MnRuF₆ (space group R3̄), (101̄1) slab, from the bulk band edges by ML-HSE06 hybrid DFT -> ionization potential 8.0 eV
Zn₃(BO₃)(PO₄) (space group P6̄), (101̄0) slab, from the bulk band edges by ML-r2SCAN meta-GGA -> ionization potential 7.5 eV
MgF2 (space group P42/mnm), (110) surface, from the bulk band edges by ML-r2SCAN meta-GGA -> ionization potential 10.2 eV
LiC₆F₅ (space group Cmcm), (190) slab, from the bulk band edges by ML-r2SCAN+rVV10 -> ionization potential 6.8 eV
Pr₆N₃S₄Br (space group Pnma), (102) slab, from the bulk band edges by ML-HSE06 hybrid DFT (remark: 4f levels left out) -> ionization potential 5.0 eV
Na₂SeBr₆ (space group R3), (0001) slab, from the bulk band edges by ML-HSE06 hybrid DFT -> ionization potential 7.4 eV
BaAgBiTe₃ (space group P2₁/m), (101̄) slab, from the bulk band edges by ML-HSE06 hybrid DFT -> ionization potential 4.2 eV
Mg(NH2)F (space group Pmm2), (100) surface, from the bulk band edges by ML-HSE06 hybrid DFT -> ionization potential 6.1 eV
Cs₂CaYbSb₂ (space group P4̄m2), (114) slab, from the bulk band edges by ML-HSE06 hybrid DFT -> ionization potential 2.9 eV
C₂CaH₆ (space group P3̄m1), (0001) slab, from the bulk band edges by ML-HSE06 hybrid DFT -> ionization potential 5.5 eV
SrGe (space group P212121), (100) surface, from the bulk band edges by ML-HSE06 hybrid DFT -> ionization potential 2.8 eV
MgSb2O4 (space group Pbcm), (111) surface, from the bulk band edges by ML-HSE06 hybrid DFT -> ionization potential 5.9 eV
YTaO₄ (space group P2/c), (100) slab, from the bulk band edges by ML-HSE06 hybrid DFT -> ionization potential 8.4 eV
CsRb₂Zr₃Cu₃Se₉ (space group Cc), (001) slab, from the bulk band edges by ML-r2SCAN+rVV10 -> ionization potential 4.0 eV
SnPtSe (space group P2₁3), (110) slab, from the bulk band edges by ML-HSE06 hybrid DFT -> ionization potential 5.3 eV
CsSnAs (space group P6₃mc), (213̄0) slab, from the bulk band edges by ML-r2SCAN+rVV10 -> ionization potential 2.6 eV
Cs₃Yb(SO₄)₃ (space group Cc), (110) slab, from the bulk band edges by ML-r2SCAN+U -> ionization potential 6.4 eV
SrSO₄ (space group I4₁/a), (001) slab, from the bulk band edges by ML-HSE06 hybrid DFT -> ionization potential 8.4 eV
Cu₃Mn₂O₈ (space group R3̄m), (011̄5) slab, from the bulk band edges by ML-HSE06 hybrid DFT -> ionization potential 7.5 eV
AgBiTeSe (space group P3m1), (112̄0) slab, from the bulk band edges by ML-HSE06 hybrid DFT -> ionization potential 5.2 eV
TlNO₃ (space group P3₁), (101̄0) slab, from the bulk band edges by ML-r2SCAN meta-GGA -> ionization potential 6.5 eV
Sr₂InNbO₆ (space group Fm3̄m), (111) slab, from the bulk band edges by ML-r2SCAN meta-GGA -> ionization potential 4.6 eV
PbS2O6F2 (space group P21/c), (100) surface, from the bulk band edges by ML-r2SCAN+rVV10 -> ionization potential 8.3 eV
La2BeZn3Cu2Se8 (space group I4/mmm), (101) surface, from the bulk band edges by ML-HSE06 hybrid DFT -> ionization potential 5.5 eV
Al₂Fe₂Ga₂O₉ (space group Pbam), (100) slab, from the bulk band edges by ML-r2SCAN+U -> ionization potential 7.0 eV
WB₂O₄ (space group C2/c), (010) slab, from the bulk band edges by ML-HSE06 hybrid DFT -> ionization potential 5.6 eV
Li2PbSiTe4 (space group I-42m), (110) surface, from the bulk band edges by ML-HSE06 hybrid DFT -> ionization potential 5.3 eV
Cd₄ZnS₅ (space group Cmc2₁), (021) slab, from the bulk band edges by ML-r2SCAN meta-GGA -> ionization potential 6.3 eV
TaOI₂ (space group C2), (100) slab, from the bulk band edges by ML-r2SCAN+rVV10 -> ionization potential 5.4 eV
Na₂Cu₅Ge₄O₁₄ (space group P1̄), (101̄) slab, from the bulk band edges by ML-HSE06 hybrid DFT -> ionization potential 7.1 eV
FeWO₃ (space group C2/c), (010) slab, from the bulk band edges by ML-r2SCAN+U -> ionization potential 4.9 eV
BiCrO₄F (space group C2/m), (010) slab, from the bulk band edges by ML-HSE06 hybrid DFT -> ionization potential 8.8 eV